These calculated values have been blurred a little, so none is exact.

[approximate HSE06 hybrid DFT] The migration barrier in all three dimensions for La migration by the interstitial mechanism in GaSb (F-43m, zinc-blende, charge +3) is about 1.89 eV.
The value we adopt for the approximate r2SCAN meta-GGA E$_{seg}$ (relative to bulk Al$_{0.25}$Ga$_{0.75}$N) of Cu as an interstitial at the interface of Al0.25Ga0.75N on GaN(0001) (0.95×10¹⁴ per cm²) is 0.0 eV.
We report the approximate r2SCAN (VASP, relaxed, k points: 3) electron Schottky barrier shift Δφ$_{Bn}$ for the S-doped a-Ti$_{0.50}$Si$_{0.50}$/Si contact (wide sample 10, dopant on Si site 8 in the film, next to 5 Ti + 4 Si) as about 0.05 eV.
What does approximate HSE06 hybrid DFT give for the E$_{seg}$ (relative to bulk Al$_{0.25}$Ga$_{0.75}$As) of Zn in place of Al or Ga at the interface of Al0.25Ga0.75As on GaAs(001) (1.56×10¹⁴ per cm²)? about -0.02 eV.
Note on a $\mathrm{F_{O}}$-$\mathrm{Vac_{Be}}$ pair in wurtzite beryllia: E(d = 2.72 Å) − E(nearest pair) for q = -1 (lowest found) with approximate r2SCAN meta-GGA is about 0.9 eV.
In this work, the E$_b$ ($\mathrm{Sr_{Hf}}^{2-}$ + $\mathrm{Cu_{i}}^{2+}$ -> ($\mathrm{Sr_{Hf}}$-$\mathrm{Cu_{i}}$)$^{0}$, > 0 is attractive) for a $\mathrm{Sr_{Hf}}$-$\mathrm{Cu_{i}}$ pair in monoclinic hafnia (P2$_1$/c) at the approximate r2SCAN meta-GGA level is 1.3 eV.
Approximate dielectric-dependent hybrid with spin–orbit coupling | the Na$_{0.5}$K$_{0.5}$NbO$_3$–LaScO$_3$ heterointerface, strained to K$_{0.5}$Na$_{0.5}$NbO$_3$ (001) | valence-band offset (K$_{0.5}$Na$_{0.5}$NbO$_3$ minus LaScO$_3$) | -0.23 eV
For a $\mathrm{Vac_{Hf}}$-$\mathrm{Li_{i}}$ pair in m-hafnia (remark: the host may rearrange around v_Hf–Li_i(+1); the host may rearrange around v_Hf(0)), we find the approximate HSE06 hybrid DFT E$_b$ ($\mathrm{Vac_{Hf}}^{0}$ + $\mathrm{Li_{i}}^{+}$ -> ($\mathrm{Vac_{Hf}}$-$\mathrm{Li_{i}}$)$^{+}$, > 0 is attractive) to be 2.6 eV.
With approximate r2SCAN+rVV10, the W$_{sep}$ for ZrW$_2$(110) grown on NdRhO$_3$(100) (remark: this method failed a lab check: work of separation) is 5.1 J/m^2.
Evaluating the W$_{sep}$ for IrO$_2$(100) grown on Hf(0001) with approximate r2SCAN+rVV10 gives 7.4 J/m^2.
Modelling a $\mathrm{F_{O}}$-$\mathrm{Si_{Hf}}$ pair in hafnon (hafnium orthosilicate) with approximate PBE0, one finds that the E$_b$ ($\mathrm{F_{O}}^{+}$ + $\mathrm{Si_{Hf}}^{2-}$ -> ($\mathrm{F_{O}}$-$\mathrm{Si_{Hf}}$)$^{-}$, > 0 is attractive) is about 2.10 eV.
Going by approximate r2SCAN meta-GGA, the energy for As-site substitution in the GaAs interior with respect to the main interfacial site for Sb_As or Sb_P at the In$_{0.5}$Ga$_{0.5}$P/GaAs(001) interface (1.56×10¹⁴ per cm²) should be 0.00 eV.
At the approximate r2SCAN meta-GGA level, the segregation energy per point defect for a Σ7(123) grain boundary in Co, second form, with P in hole 1 and B in hole 2 and B in hole 3 is -1.2 eV.
The value we adopt for the approximate HSE06 hybrid DFT E$_b$ (neutral defects, > 0 is attractive) of a $\mathrm{Ge_{Si}}$-$\mathrm{C_{i}}$ pair in 4H-silicon carbide is -0.10 eV.
